The numbers that follow are not calculations or measurements: all are machine-learned estimates of what the specified method would give. Some random noise has been added.

Evaluating the relaxed adhesion energy (work per area to split the interface, minimized over which surface keeps the impurity) for Sr(111)/W-ended tungsten carbide-type WC(0001) with Cl at a coverage of 3/4 ML between film and substrate (remark: not checked against measurements) with estimated r2SCAN gives 1.76 J/m2.
Checked the estimated r2SCAN+rVV10 impurity-modified work of separation for Zn(0001) on Ti-ended Ti5Si3(10-11) (Mn5Si3 structure) with C at a coverage of 1/4 ML trapped beneath the film (remark: this method has passed no lab check, and failed one on pairs that react) and got about 1.9 J/m2.
In the estimated r2SCAN+rVV10 description of a film of Ni(111) on delafossite-type PtCoO2(01-12) with S at 1/4 monolayer coverage at the interface (remark: this method has passed no lab check, and failed one on pairs that react), the relaxed separation energy per unit area is 0.9 J/m².
For the K(110)/TiSi(001) (FeB structure) boundary decorated with 2.8e14 O atoms per square centimetre (remark: not checked against measurements), the estimated r2SCAN interfacial work of separation is 1.1 J/m2.
What does estimated r2SCAN+rVV10 give for the relaxed separation work of Fe(110) deposited over N at a dose of 6.2e14 cm^-2 on MgSiN2(100) (β-NaFeO2 structure) (remark: this method failed its lab check)? 1.69 J/m².
Estimated r2SCAN+rVV10 puts the separation energy per unit area (after relaxation, impurity kept on the side that minimizes the energy) for the K(110)/Ti-ended Ti2AlN(0001) (211 MAX structure) interface after the addition of 6.1e14 C atoms per square centimetre (remark: this method has passed no lab check, and failed one on pairs that react) at 1.47 J/m2.
Applied to the Bi(0001)/V-ended aluminium diboride-type VB2(0001) interface with an amount of C equivalent to 1.43 ML (remark: not checked against measurements), estimated r2SCAN gives the relaxed work of separation (impurity left on the energetically preferred surface) as about 0.94 J/m².
For a system consisting of the interface between Fe(110) and Pt-ended delafossite-type PtCoO2(0001) containing N at 5.8 atoms per nm² (remark: not checked against measurements), the estimated r2SCAN work of separation is about 4.0 J/m2.
Modelling an interface holding 12.2 C atoms per square nanometre between In(101) and HfO2(-111) (baddeleyite structure) (remark: this method failed a lab check: a work of adhesion's change between two substrates) with estimated r2SCAN+rVV10, one finds that the relaxed work of adhesion is 0.81 J/m².
Going by estimated r2SCAN, the relaxed work of adhesion for an overlayer of TiN(001) on anti-CdI2-type Ta2C(01-11) with an amount of H equivalent to 0.12 ML at the buried interface (remark: not checked against measurements) should be 1.83 J/m².
Here the work of separation (relaxed, with the impurity staying on whichever surface gives the lower energy) for B-ended aluminium diboride-type TaB2(0001) coated with Cu(111), with 8.1e14 atoms/cm² of B at the boundary (remark: not checked against measurements) is given by estimated r2SCAN as about 1.76 J/m².
If you need the relaxed separation work (lower of the values for leaving the impurity on the film or on the substrate) for the Rh(111)/rutile-type IrO2(101) stack with N at 12.2 atoms per nm² between the layers (remark: not checked against measurements), estimated r2SCAN gives 1.1 J/m².
The short answer is that the estimated r2SCAN work of separation (relaxed separated slabs minus the joined interface, per unit area, with the impurity on its preferred side) for CuAl2-type Ta2B(101) coated with W(110), with Mn at 0.33 monolayer coverage at the boundary (remark: not checked against measurements) is 4.5 J/m2.
